Estimated by a model fitted to DFT

surrogate HSE gives a C-for-N substitution paired with interstitial vanadium in hexagonal boron nitride an E_bind (energy cost of separating the pair) for C_N^× + vanadium_i^•• ⇌ (C_N–vanadium_i)^•• of 1.46 eV.
estimated HSE gives a C-for-O substitution paired with a Na-for-Si substitution (C_O–Na_Si) in low quartz (silica) an E_bind (energy cost of separating the pair) for neutral pair from neutral constituents of 6.52 eV.
surrogate HSE gives a vacancy of P next to interstitial Fe in zinc-blende InP in F-43m an E_bind (energy cost of separating the pair) for V_P^• + Fe_i^• ⇌ (V_P–Fe_i)^•• of 0.56 eV.
surrogate HSE gives H migration by the interstitial mechanism in BAs in F-43m (zinc-blende, charge +1) a migration barrier of 0.65 eV.
estimated HSE predicts that interstitial Li next to interstitial Mn in monoclinic HfO2 in P21/c has an E_bind (energy cost of separating the pair) for Li_i^• + Mn_i^••• ⇌ (Li_i–Mn_i)^•••• of -0.39 eV.
ML-HSE predicts that a Cu-for-Si substitution paired with a Sn-for-Ge substitution (Cu_Si–Sn_Ge) in zincblende Si0.5Ge0.5 (compositionally ordered alloy) has an E_bind (energy cost of separating the pair) for Fermi level at the valence band maximum of 0.21 eV.
estimated HSE predicts that Sb on La's site next to interstitial Cu in hexagonal La2O3 in P-3m1 (remark: shallow levels aren't counted) has a transition level ε(−1/−3) measured from the VBM of 4.66 eV.
ML-HSE predicts that N on Si's site next to interstitial Co in diamond cubic Si in Fd-3m has an E_bind (energy cost of separating the pair) for neutral pair from neutral constituents of 1.74 eV.
surrogate HSE gives a Ca-for-Zn substitution paired with a P-for-Zn substitution (Ca_Zn–P_Zn) in zincblende zinc sulfide in F-43m an E_bind (energy cost of separating the pair) for Ca_Zn^× + P_Zn^• ⇌ (Ca_Zn–P_Zn)^• of 0.33 eV.
ML-predicted r²SCAN predicts that interstitial Ge (Ge_i) diffusion in CdTe (cadmium telluride) in F-43m (zinc-blende, charge state -2) has a migration barrier of 0.8 eV.
ML-predicted HSE predicts that a Te-for-As substitution paired with interstitial F (Te_As–F_i) in zincblende aluminum arsenide has an E_bind (energy cost of separating the pair) for Te_As^• + F_i^• ⇌ (Te_As–F_i)^•• of -0.32 eV.
estimated HSE predicts that an In-for-Ga substitution paired with a Ta-for-Ga substitution (In_Ga–Ta_Ga) in monoclinic gallium oxide has an E_bind (energy cost of separating the pair) for In_Ga^× + Ta_Ga^× ⇌ (In_Ga–Ta_Ga)^× of 0.07 eV.